Please note that all values here are machine-learned estimates of the indicated method's results, not actual calculations or measurements. Some random noise has been added.

The table lists the ML-predicted DFT-HSE06 interstitial detachment energy (cost of moving the added interstitial far from the cluster, all species neutral) for one S atom in an interstitial position held at the vacancy-centred Bi4V cluster in Si as 0.7 eV.
ML-predicted DFT-HSE06 puts the E_bind for neutral pair from neutral constituents (> 0 is attractive) for N on Si's site next to interstitial Ti in diamond cubic Si (Fd-3m) at 2.2 eV.
In this work, the binding energy of the complex (> 0 is attractive) for neutral defects for a $\mathrm{C_{i}}$-$\mathrm{Ru_{i}}$ pair in zincblende SiGe (modeled as an ordered alloy) at the ML-predicted DFT-HSE06 level is about 0.9 eV.
The binding energy (positive if they attract) (between neutral defects) for Cd on Si's site next to H on Ge's site in zinc-blende SiGe (F-43m, an ordered alloy), according to ML-predicted DFT-HSE06, is 2.0 eV.
Within ML-predicted DFT-HSE06, the binding energy (positive if they attract) (between neutral defects) for the Mn interstitial complexed with the Ti interstitial in diamond-cubic germanium comes to about 2.08 eV.
This section concerns a complex of a substitutional Nb atom and a substitutional Mo atom in Si, whose binding energy (positive if they attract) (between neutral defects) in ML-predicted DFT-HSE06 is about 2.8 eV.
The ML-predicted DFT-HSE06 number for the association energy (neutral defects, positive = bound) of a defect pair of Cd at a substitutional site and Y at a substitutional site in α-Ge is about 1.89 eV.
The ML-predicted DFT-HSE06 number for the binding energy of the added interstitial of the Pt_i defect held at a cluster of one Se substituted next to a vacancy in diamond cubic Si (Fd-3m) (remark: all defects neutral) is 4.24 eV.
Our ML-predicted DFT-HSE06 estimate of the binding energy (positive if they attract) (between neutral defects) for Ag on Si's site next to Cl on Si's site in diamond cubic Si (Fd-3m) is 2.4 eV.
The ML-predicted DFT-HSE06 data give the interstitial binding energy (relative to the existing neutral cluster and a distant neutral interstitial, positive if bound) for the As3V cluster in Ge after capturing one Co atom in an interstitial position as 2.96 eV.
System: the defect in diamond cubic Si made by adding Pd at an interstitial site to a cluster of one Sn substituted next to a vacancy; functional: ML-predicted DFT-HSE06; trapping energy (energy released when the neutral cluster binds one more neutral interstitial): 3.3 eV.
The ML-predicted DFT-HSE06 result for the interstitial detachment energy (cost of moving the added interstitial far from the cluster, all species neutral) of interstitial B bound to a single Be3V defect in diamond-cubic germanium is about 2.72 eV.
Applied to Sc at an interstitial site bound to the vacancy-centred S2V cluster in elemental silicon, ML-predicted DFT-HSE06 gives the capture energy (drop in energy on adding one neutral interstitial to the neutral cluster) as 2.91 eV.
Turning to Ag at an interstitial site held at a vacant site bordered by four Al in substitutional positions in diamond cubic Si (Fd-3m), the ML-predicted DFT-HSE06 interstitial detachment energy (cost of moving the added interstitial far from the cluster, all species neutral) amounts to 2.7 eV.
